Estimated by a model fitted to DFT

[ML-predicted r2SCAN+rVV10] P21/c Ag2SiS3(001) on C2/m CuNbO3(110): W_sep = 0.58 J/m^2